Surrogate-model predictions

ML-predicted r²SCAN run on gold, H–vacancy pair moving on the Au sublattice finished: migration barrier = 0.32 eV